At the ML-r²SCAN level, VFeZn5 (space group Imma) shows a permittivity at 633 nm (ε1) of 3.6. At the ML-r²SCAN level, CaRh2 (space group Fd-3m) shows a permittivity at 633 nm (ε1) of -17.3. According to ML-r²SCAN, B2Rh5Sr2 (space group R-3m) has a permittivity at 633 nm (ε1) of -5.3. At the ML-r²SCAN level, Sc3CaAu4 (space group R-3m) shows a permittivity at 633 nm (ε1) of -3.5. According to ML-r²SCAN, GeS3Sc8Te4 (space group R-3m) has a permittivity at 633 nm (ε1) of 3.2. According to ML-r²SCAN, Ga2Pt3Te2 (space group R-3m) has a permittivity at 633 nm (ε1) of -0.3. According to ML-r²SCAN, Ca2Ga5Rh (space group Cmcm) has a permittivity at 633 nm (ε1) of -4.9. At the ML-r²SCAN level, C4HfNbTi2 (space group P2/m) shows a permittivity at 633 nm (ε1) of 11.0.